Predictions of a model fitted to DFT.

ZnRe2O8 in P-3m1 / ML-DFT-r2SCAN (remark: without LO-TO splitting) / top zone-centre optical mode: 1046 1/cm
crystalline Nb3VC4/a-ZrO2 interface, interfacial oxygen 2 nm⁻² / ML-DFT-r2SCAN (remark: a learned potential made the glass; this method failed a lab check) / effective gate work function φ_m,eff: 4.18 eV
MgGa2Se2Te2 in Cmm2, Ga vacancy, in the growth that favours it most / ML-r²SCAN+rVV10 with HSE06 band edges (remark: further charges may be stable) / formation energy with the Fermi level at midgap: 1.75 eV
NiPd3Si4(100) surface in P1 / an ML model of the study of adsorption in HSE06 (starting from r²SCAN's structures) / CO adsorption energy (HSE06): -0.61 eV
Fe3Co6H3Os4W8 in I4/mmm / ML-DFT-r2SCAN / predicted VBM–CBM gap: 0.00 eV
BaMnO(AlO3) in Pnma / ML-r²SCAN+U+rVV10 / modulus of elasticity in shear: 51 GPa
AgSe2O5 in C2/c / ML-r²SCAN+rVV10 / CBM effective mass: 2.9 m₀
BTeS glass (atomic ratio B:Te:S = 12:72:16) / ML-r²SCAN+rVV10 (remark: a learned potential made the glass) / mass density ρ_m: 4.96 g/cm3
cubic NaF(100)/cubic SrTe(100) interface / ML-r²SCAN+rVV10 (remark: this method failed a lab check) / work of separation: 0.30 J/m²
DyAl3Ga3S8(100) surface in P21/c / ML-RPBE / energy of hydrogen adsorption with the revised Perdew–Burke–Ernzerhof (RPBE) functional: 0.23 eV
amorphous Y58Fe42 oxide / ML-r²SCAN+rVV10 (remark: a learned potential made the glass) / modulus of elasticity in tension: 107 GPa
Na8Zn3Sc4TiF28 in Pm / ML-DFT-r2SCAN / predicted VBM–CBM gap: 0.88 eV
PuBr3-type DyCl3(001)/monoclinic PbTi3O7(100) interface / ML-r²SCAN+rVV10 (remark: this method failed a lab check) / work of separation: 0.29 J/m²
Bi2GeO5 in Pnma / ML-DFT-r2SCAN / predicted VBM–CBM gap: 2.73 eV
Mg2RhAu6 in C2/m / ML-DFT-r2SCAN / plasma frequency ω_p: 5.22 eV
YTa2O5N in Cmmm, Y and N on each other's sites, charge: 0 / ML-DFT-r2SCAN / formation energy of a close antisite pair: 8.23 eV
Mg3Cd3Sb2P2 in P4mm / ML-DFT-r2SCAN / electronic dielectric constant: 12.1
B–Si–Al–La–O glass (17.5 at.% B, 13.8 at.% Si, 3 at.% Al, 3 at.% La and 62.8 at.% O) / ML-DFT-r2SCAN (remark: a learned potential made the glass) / static dielectric constant ε_0: 5.20
amorphous Zr56Sn34S10 oxide / ML-r²SCAN+rVV10 (remark: a learned potential made the glass) / modulus of elasticity in tension: 119 GPa
LaCuS3 in P21 / ML-r²SCAN+rVV10 / modulus of elasticity in shear: 28.5 GPa
Mg7Al6Ga3Fe14 in I4mm / ML-DFT-r2SCAN / plasma frequency ω_p: 2.78 eV
Si–Sr–Ta–O–N glass (19 at.% Si, 16.6 at.% Sr, 4.9 at.% Ta, 45.3 at.% O and 14.3 at.% N) / ML-DFT-r2SCAN (remark: a learned potential made the glass) / predicted electronic band gap taking tail states into account: 3.16 eV
RbLiCu2Cl4 in I222 / ML-DFT-HSE06 / predicted VBM–CBM gap: 3.85 eV
Ni2In–6H-SiC(0001) interface / ML-r²SCAN with HSE06 band edges (remark: this method failed a lab check) / Schottky barrier Φ_n: 1.11 eV
MgZn2CdSe4 in I-42m, at 300 K / ML-r²SCAN+rVV10 / κ_L (isotopically pure): 7.1 W m-1 K-1
BeSe in F-43m, interstitial Se / ML-DFT-HSE06 (remark: further charges may be stable) / (+/0) level relative to the valence band maximum: 0.54 eV
amorphous Si59Sr32Y9 oxynitride with 18% N / ML-DFT-r2SCAN (remark: a learned potential made the glass) / predicted electronic band gap taking tail states into account: 3.58 eV
Yb3Sr7B2(0001) surface in P63/mmc / ML-DFT-r2SCAN / r2SCAN E_ad(COOH): -2.63 eV
a-SiO2/(Lu,Pr)O_x/a-HfO2 (Lu:Pr = 75:25 in the interlayer) / ML-DFT-r2SCAN (remark: a learned potential made the glass; this method failed a lab check; the HfO2 is largely crystalline) / threshold voltage shift ΔV_th: -0.337 V
amorphous Ge41Si21Te38 / ML-DFT-r2SCAN (remark: a learned potential made the glass) / static dielectric constant ε_0: 20.0
orthorhombic Cu2GeTe3(121)/anti-K2NiF4-type Ca4P2O(101) interface / ML-r²SCAN+rVV10 (remark: this method failed a lab check) / work of separation: 1.09 J/m²
Mg3Au3Al2 in P63/mcm / ML-DFT-r2SCAN / modulus of elasticity in shear: 37.8 GPa